InF<sub>3</sub> (Cmcm) was studied in ML-r²SCAN, where its electron band mass equals 0.54 m0.